* P21/m HfSe3(10-1) on Cmcm AgCuS(110), fit 2: ML-r2SCAN+rVV10 with HSE06 band edges valence offset (film less substrate) -0.09 eV
* tetragonal BiOBr (001)/M-fergusonite PrNbO₄ (221̄) interface: ML-r2SCAN+rVV10 with HSE06 band edges (remark: 4f levels left out) valence offset (film less substrate) -0.11 eV
* monoclinic NiWO₄ (010)/cubic perovskite KTaO₃ (110) interface: ML-r2SCAN+rVV10 with HSE06 band edges valence offset (film less substrate) 0.41 eV
* TiO₂ (110) [P4₂/mnm]/trigonal ZrSe₂ (0001) interface: ML-r2SCAN+rVV10 with HSE06 band edges valence offset (film less substrate) -2.25 eV
* Pnma Sr2Sn(100) on Pnma BaCeO3(001): ML-r2SCAN+rVV10 with HSE06 band edges valence offset (film less substrate) 3.23 eV
* orthorhombic TlAgTe (001)/monoclinic HfZrO₄ (001) [ferroelectric hafnia (100)] interface: ML-r2SCAN+rVV10 with HSE06 band edges valence offset (film less substrate) 3.65 eV
* cubic PbS (100)/zircon-type YVO₄ (100) interface: ML-r2SCAN+rVV10 with HSE06 band edges valence offset (film less substrate) 3.78 eV
* P-4m2 Ga2AsP(100) [zincblende (110)] on P-62m CaAgP(10-10): ML-r2SCAN+rVV10 with HSE06 band edges valence offset (film less substrate) -0.85 eV
* orthorhombic CaCl₂ (010)/orthorhombic Na₂PtO₂ (010) interface: ML-r2SCAN+rVV10 with HSE06 band edges valence offset (film less substrate) -2.62 eV
* pyrochlore Gd₂Ti₂O₇ (110)/tetragonal CaO₂ (001) interface: ML-r2SCAN+rVV10 with HSE06 band edges (remark: 4f levels left out) valence offset (film less substrate) -0.72 eV
* cubic CdSe (110)/HfO₂ (001) [Pbca] interface: ML-r2SCAN+rVV10 with HSE06 band edges valence offset (film less substrate) 2.55 eV
* orthorhombic Na₂PtO₂ (010)/trigonal CaMg₂Sb₂ (101̄1) interface: ML-r2SCAN+rVV10 with HSE06 band edges valence offset (film less substrate) -1.65 eV
* rhombohedral Ga₂O₃ (101̄1)/monoclinic BiO₂ (111) interface: ML-r2SCAN+rVV10 with HSE06 band edges valence offset (film less substrate) -0.38 eV
* tetragonal HgI₂ (001)/monoclinic La₂SiO₅ (010) interface: ML-r2SCAN+rVV10 with HSE06 band edges valence offset (film less substrate) 0.64 eV
* P4/nmm BiOBr(001) on I41/amd CaCrO4(100): ML-r2SCAN+rVV10 with HSE06 band edges valence offset (film less substrate) 0.52 eV
* trigonal ZrS₂ (0001)/rhombohedral RbTmO₂ (0001) interface: ML-r2SCAN+rVV10 with HSE06 band edges (remark: 4f levels left out) valence offset (film less substrate) -0.69 eV
* orthorhombic FeSe₂ (010)/rhombohedral Al₂O₃ (011̄2) interface: ML-r2SCAN+rVV10 with HSE06 band edges valence offset (film less substrate) 2.78 eV
* Fm-3m K2Te(111) on Fd-3m Si(110): ML-r2SCAN+rVV10 with HSE06 band edges valence offset (film less substrate) -0.51 eV
* P-3m1 TiS2(0001) on P-43m Cu3TaSe4(110): ML-r2SCAN+rVV10 with HSE06 band edges valence offset (film less substrate) 0.06 eV
* F-43m YPtSb(110) on P31c Si3N4(10-10): ML-r2SCAN+rVV10 with HSE06 band edges valence offset (film less substrate) 2.43 eV
* α-CaF₂ (110)/tetragonal BaAl₂Te₄ (100) interface: ML-r2SCAN+rVV10 with HSE06 band edges valence offset (film less substrate) -4.28 eV
* tetragonal Sr₃Ti₂O₇ (001)/tetragonal CdGeAs₂ (110) interface: ML-r2SCAN+rVV10 with HSE06 band edges valence offset (film less substrate) -2.51 eV
* cubic ZnTe (110)/cubic FeS₂ (100) interface: ML-r2SCAN+rVV10 with HSE06 band edges valence offset (film less substrate) 0.94 eV
* NaCl-type NaI (110)/cubic Ge (110) interface: ML-r2SCAN+rVV10 with HSE06 band edges valence offset (film less substrate) -2.59 eV